Machine-learned estimates follow: all values approximate what the named method would give, and none is a calculation or measurement. Some random noise has been added.

Using ML-estimated r2SCAN, we find that the segregation energy (final minus initial energy as the dopant leaves the semiconductor interior for the best interface site) for a single Pd interstitial at the buried interface of Zr3Cu4Si2-covered Si(110) (remark: an idealized interface) is -2.1 eV.
The segregation energy per dopant atom obtained with ML-estimated r2SCAN for a single vanadium interstitial located at the Si(110)/HfGa3 boundary (remark: an idealized interface) is -2.4 eV.
For a defect pair in Si (Fd-3m) with an extra Na atom between lattice sites next to a single vanadium interstitial, we find the ML-estimated HSE06 neutral-state binding energy to be about 0.93 eV.
The ML-estimated r2SCAN+rVV10 value of the interfacial work of separation for a layer of Cu(001) on a substrate of FeSi-type CoSi(110) with F at 11.1 atoms per nm² sandwiched between them (remark: this method has passed no lab check, and failed one on pairs that react) is 0.3 J/m².
We report the ML-estimated r2SCAN work of separation (relaxed, with the impurity staying on whichever surface gives the lower energy) for the Sr(111)/N-ended ε-Fe2N-type Ta2N(-12-11) junction incorporating N at a dose of 1.2e15 cm^-2 (remark: not checked against measurements) as about 2.3 J/m².
